Estimates, from a fitted model

Table. ML-estimated highest phonon frequency [cm-1].
F3I2OSr2Y: 587
ClHO2: 2327
NSb2: 473
GeO8SrV2: 972
Ga4LiO8: 796
AuGeO: 577
BaSrGa4Se2S14: 461
N5Ti6: 616
CaCoF7Fe: 611
AsBaCo2InSe6: 289
Ba2O6SSr: 997
In1.18As0.82O4: 927
AlN5PSmZn2: 997
AlBrTe: 440
V0.15Nb0.92S2 (No. 160): 431
Cr6Rh6Se7V2: 303
K3LiSi2Ag2Te7: 428
CsS2: 545
Ba8CrO9Te4: 620
Rb4Mg2.91Zr0.09H10: 1294
Bi5O12Y3: 659
MgRbSb: 259
CaF6Hf: 629
Fe2.82Sn0.18O4: 661
N3O2S: 1708
Nb1.02Mo0.05S2: 413
IrO6PtSr: 675
As2BeGe: 555
SbSe3Tb (No. 63): 211
Ge3P2: 342
Al0.23Ga0.77As: 365
FeO2V: 555